Surrogate-model predictions

Im-3m Mo(100) on P-1 In4Sn3O12(01-1); ML-predicted r2SCAN+rVV10 (remark: this method failed a lab check: work of separation); work of separation: 3.16 J/m2
P63/mmc Zr(10-10) on P63/mmc Ti(10-11); ML-predicted r2SCAN+rVV10; work of separation: 3.82 J/m2
Pm3̄m LaPd₃(110) with a P3̄m1 Sc₂C(011̄1) overlayer; ML-predicted r2SCAN+rVV10; work of separation: 2.89 J/m2
R3̄m Bi₂Se₃(0001) with a P6₃/mmc WS₂(0001) overlayer; ML-predicted r2SCAN+rVV10; work of separation: 0.27 J/m2